# Estimates from a network trained on simulations (not simulated directly)

Formula	Symmetry	Functional	Shear modulus [GPa]
cesium zinc bromide (Cs3ZnBr5)	I4/mcm	ML-r²SCAN	7